Estimates for ideal, clean interfaces

Within surrogate r2SCAN+rVV10, Pm-3m RuAl(110) on F-43m CdSe(100) (remark: this method failed a lab check: work of separation) is found to have a work of separation of 1.78 J/m2.

Within surrogate r2SCAN+rVV10, Pmc21 AlInN2(110) [wurtzite (10-10)] on R3m MoS2(0001) is found to have a work of separation of 0.66 J/m2.

Within surrogate r2SCAN+rVV10, a film of RbYS2(11-20) (R-3m) on La2O3(01-11) (P-3m1) is found to have a work of separation of 0.94 J/m2.

Within surrogate r2SCAN+rVV10, a film of SrMg(111) (Pm-3m) on Ni2Ge(001) (Pnma) is found to have a work of separation of 2.86 J/m2.

an Ag(001)/TiAl-terminated antiperovskite-structured Ti3AlC(001) stack was studied in surrogate r2SCAN+rVV10 (remark: this method has passed no lab check, and failed one on pairs that react), where its work of separation equals 2.31 J/m2.

P63/mmc Cr2AlC(0001) on P63/mmc InSe(0001) was studied in surrogate r2SCAN+rVV10 (remark: this method failed a lab check: work of separation), where its work of separation equals 1.31 J/m2.

a film of LaGa2(0001) (P6/mmm) on Tb(10-11) (P63/mmc) was studied in surrogate r2SCAN+rVV10, where its work of separation equals 2.6 J/m2.

a film of TaTe4(100) (P4/mcc) on HgIn(10-14) (R-3m) was studied in surrogate r2SCAN+rVV10, where its work of separation equals 0.75 J/m2.

Within surrogate r2SCAN+rVV10, a film of TiSi2(010) (Cmcm) on MoB(001) (I41/amd) is found to have a work of separation of 4.18 J/m2.

Within surrogate r2SCAN+rVV10, a film of GaSb(111)A (F-43m) on MgB4(100) (Pnma) is found to have a work of separation of 0.82 J/m2.

Within surrogate r2SCAN+rVV10, a film of SrPd5(10-10) (P6/mmm) on Ti3Se4(11-20) (P63/m) is found to have a work of separation of 1.66 J/m2.

a film of CoGe(110) (C2/m) on Au(110) (Fm-3m) was studied in surrogate r2SCAN+rVV10, where its work of separation equals 2.51 J/m2.

Within surrogate r2SCAN+rVV10, I4/mcm Mo5Si3(100) on I4/mmm In(110) is found to have a work of separation of 2.59 J/m2.

Within surrogate r2SCAN+rVV10, Pm-3m K3OI(100) on Fm-3m PbSe(111) is found to have a work of separation of 0.98 J/m2.

Within surrogate r2SCAN+rVV10, Cmce Ga(001) on P-3m1 MgBe2N2(0001) (remark: this method failed a lab check: work of separation) is found to have a work of separation of 0.53 J/m2.

Within surrogate r2SCAN+rVV10, a film of VB(001) (Cmcm) on Co(110) (Fm-3m) is found to have a work of separation of 4.59 J/m2.